Surrogate-model predictions

## tetragonal HgCdTe2(001) [zincblende (100)] with a cubic TaC(100) overlayer
surrogate r2SCAN+rVV10 results
remark: this method failed a lab check: work of separation
work of separation (WoS): 0.79 J m⁻²

## L21 Co2FeAl(111) with a tetragonal Nb5Ge3(110) overlayer
surrogate r2SCAN+rVV10 results
work of separation (WoS): 4.51 J m⁻²

## Im-3m K(110) on Pca21 CoAsS(010)
surrogate r2SCAN+rVV10 results
remark: this method failed a lab check: work of separation
work of separation (WoS): 0.98 J m⁻²

## Fm-3m PaAs(100) on I4/mcm V5Si3(100)
surrogate r2SCAN+rVV10 results
work of separation (WoS): 3.21 J m⁻²